At the ML-r2SCAN level, Zr₈AlGa₃Bi₁₂ [P3₁21, no. 152] shows an interband ε2 (1.25 eV) of 25.2.